Predictions of a model fitted to DFT for real and hypothetical materials.

formula & space group & functional & plasma frequency [eV] \\
\hline
MoNb$_3$Ti$_{12}$N$_{16}$ & Pmma, no. 51 & ML-r²SCAN & 4.43 \\